Rough figures, taken from calculations and perturbed at random.

With the approximate r2SCAN meta-GGA functional, the lowest total energy found for defects 4.81 Å apart minus that of the nearest pair in the 0 charge state for a fluorine–gallium defect pair (F_O–Ga_Hf) in monoclinic HZO (Pc, ordered arrangement of the alloy atoms) works out to 0.39 eV.
The band offset CBM(ScNiSb) − CBM(Si3N4) that approximate r2SCAN+rVV10 with HSE06 band edges assigns to the F-43m ScNiSb(110)/P6_3/m Si3N4(11-20) heterointerface is about -2.6 eV.
For diffusion of interstitial bromine in α-quartz germanium oxide (q = -1), the upper limit on E_mig for 3D diffusion at the approximate r2SCAN meta-GGA level of theory is about 0.5 eV.
Turning to an aluminum–fluorine defect pair (Al_Ge–F_O) in quartz-type germanium oxide, the approximate PBE0 association energy for Al_Ge (q = -1) + F_O (q = +1) ⇌ (Al_Ge-F_O) (q = 0) (positive means attraction) amounts to 1.44 eV.
The approximate r2SCAN meta-GGA result for the upper limit on E_mig for 3D diffusion of diffusion of interstitial indium in β-gallia (q = +3) (remark: In r2SCAN a form with the displaced host atom further from the guest, or the host further rearranged, lies up to 0.2 eV below the lowest compact form) is 1.33 eV.
Here the change in electron barrier height (ΔΦ_B,n) for Ga substituting for Si in plane 3 (site 3, 4 Si neighbors) at the a-Ni0.50Si0.50/Si interface, sample 4 is given by approximate r2SCAN (VASP, unrelaxed, k points: 8) as 0.21 eV.
Approximate r2SCAN meta-GGA puts the unrelaxed work of separation for Zn3W on a-ZrO2 (remark: a learned potential made the glass) at 0.8 J/m^2.
Approximate HSE06 hybrid DFT puts the association energy for neutral defects (positive means attraction) for a fluorine–titanium defect pair (F_C–Ti_Si) in 4H-silicon carbide (P6_3mc) at 1.84 eV.
Within approximate r2SCAN+rVV10 with HSE06 band edges, the band offset CBM(PtSeS) − CBM(HfSSe) for 1L-PtSeS/1L-HfSSe comes to 0.37 eV.
Within the approximate HSE06 hybrid DFT approximation, the partitioning energy (bulk Ge minus bulk Si0.25Ge0.75) for sulfur replacing germanium or silicon at the interface between the Ge layer and the Si0.25Ge0.75(001) substrate (impurity sheet density 1.59×10¹⁴ cm⁻²) (remark: the alloy is an ordered stand-in) takes the value about 0.2 eV.
The approximate r2SCAN (VASP, relaxed) data give the change in electron barrier height (ΔΦ_B,n) for S for Ge in plane 1 (site 4, with 3 Ti, 2 Ge and 1 Si as neighbours) at a contact of amorphous Ti0.50(Si,Ge)0.50 on Si0.5Ge0.5, sample 22 as 0.0 eV.
For reference, the approximate r2SCAN+rVV10 work of separation for the P4_12_12 TeO2(110)/I-42d AgGaS2(101) interface is about 0.73 J/m^2.
The approximate HSE06 hybrid DFT prediction for the association energy for neutral defects (positive means attraction) of a gallium–oxygen divacancy (V_Ga–V_O) in monoclinic IGZO (P2/m, ordered arrangement of the alloy atoms) (remark: the host may rearrange around v_Ga(0); v_Ga can rearrange into a lower defect) is 4.23 eV.
